Estimates from a network trained on simulations (not simulated directly)

Ca₆PtGa₅ (space group No. 65), (100) facet; ML-RPBE; E_ads(H) from RPBE -0.46 eV
CeDyS3 (space group Pnma), (010) surface; ML-r²SCAN+rVV10 (remark: 4f levels left out); VBM depth below vacuum 4.50 eV
junction between In₀.₅₆₂₅Ga₀.₄₃₇₅As and ZnS₀.₂₅Se₀.₀₆₂₅Te₀.₆₈₇₅ (substrate: InP(001)); ML-HSE06 + spin-orbit coupling (remark: this method failed a lab check); VBO (In₀.₅₆₂₅Ga₀.₄₃₇₅As relative to ZnS₀.₂₅Se₀.₀₆₂₅Te₀.₆₈₇₅) 0.23 eV
Sc₃Si₅ on top of CdSe(0001); ML-r²SCAN; interfacial energy -0.77 J m⁻²
junction between GaAs and AlAs₀.₈₇₅P₀.₁₂₅ (substrate: MgSe(110)); ML-HSE06 + spin-orbit coupling (remark: this method failed a lab check); CBO (AlAs₀.₈₇₅P₀.₁₂₅ relative to GaAs) 0.54 eV
Sr₃InP₃ (space group No. 64); ML-r²SCAN; incompressibility 46.0 GPa
Ni₂B on top of AlGaAs₂(001); ML-r²SCAN with HSE06 band edges (remark: this method failed a lab check); n-SBH 0.97 eV
BaGa₂Ge₂O₈ (space group No. 14), N on the O site (N_O); ML-r²SCAN with HSE06 band edges (remark: further charges may be stable); (0/−1) defect level above the top of the valence band 3.14 eV
HfZrTc₂ (space group No. 225), (331) facet; ML-r²SCAN+rVV10; work function φ 4.11 eV
ReNi/a-Al₂O₃ interface; ML-r²SCAN (remark: a learned potential made the glass; this method failed a lab check); gate electrode EWF 4.35 eV
Ba₄Ra₂CaSb₃Pt₆ (space group No. 136), (100) facet; ML-r²SCAN; work function φ 2.63 eV
Nb₂OsZn₂ (space group No. 128), (212) facet; ML-GGA-PBEsol; specific surface energy 2.34 J m⁻²
KNiF5 (space group P212121); ML-r²SCAN; formation enthalpy -2.21 eV atom⁻¹
SrHgZnF6 (space group C2); ML-r²SCAN; conduction-band effective mass 0.66 m_0
crystalline Os3Nb on amorphous HfO2; ML-r²SCAN (remark: a learned potential made the glass; this method failed a lab check); gate electrode EWF 4.40 eV
monolayer MoS2 on VS2; ML-r²SCAN+rVV10; work of adhesion W_adh for rigid separation 0.33 J m⁻²
Y₅Rh₄Ge₁₀ (space group No. 127); ML-r²SCAN; incompressibility 115 GPa
amorphous SiO₂/HfO₂ gate stack with 75% Mg–25% Y oxide dipole layer; ML-r²SCAN (remark: a learned potential made the glass; this method failed a lab check; the HfO2 is largely crystalline); ΔV_th -0.366 V
non-crystalline B₀.₉₈Al₀.₀₂O₁.₂₃N₀.₁₈; ML-r²SCAN+rVV10 (remark: a learned potential made the glass); density (d) 2.05 g cm⁻³
crystalline W₃RuC₄/a-HfO₂ interface; ML-r²SCAN (remark: a learned potential made the glass); work of adhesion W_ad for rigid separation 1.64 J m⁻²
monolayer GaSe on V(110); ML-r²SCAN+rVV10; work of adhesion W_adh for rigid separation 3.68 J m⁻²
SbIr3 (space group P63/mmc); ML-r²SCAN; estimated band gap 0.00 eV
Bi₂TeO₆ (space group No. 14), I on the Te site (I_Te); ML-r²SCAN with HSE06 band edges (remark: further charges may be stable); (0/−1) defect level above the top of the valence band 3.42 eV
Se₂TeAl₅ (space group No. 123); ML-r²SCAN; estimated band gap 0.00 eV
SrTi₄O₉ (space group No. 59); ML-r²SCAN; effective hole mass 5.6 m_0
RhGe₂ (space group No. 12); ML-r²SCAN; incompressibility 139 GPa
Ga₁₅Al₁₆Sn₂As₃₁ (space group No. 160), (112̄6) facet; ML-r²SCAN; specific surface energy 0.89 J m⁻²
CaLaCu₄Si₂ (space group No. 187), (101̄0) facet; an ML model of the study of adsorption in HSE06 (starting from r²SCAN's structures); ΔE_ads(CH₃) at the HSE06 level 0.09 eV
Yb₃ZnCu₃Ge₄C (space group No. 194); ML-r²SCAN; incompressibility 89 GPa
InCuBPSe₆ (space group No. 7), vacancy-mediated P self-diffusion, ion charge: 1, path: the easiest; ML-r²SCAN+rVV10 on a learned potential's paths; activation energy for migration 1.19 eV
NbGa₃ on top of Ge(110); ML-r²SCAN with HSE06 band edges (remark: this method failed a lab check); n-SBH 0.55 eV
amorphous Li60Ni31K9 oxide; ML-r²SCAN with HSE06's shift (remark: a learned potential made the glass; this method failed a lab check); estimated Tauc gap 3.64 eV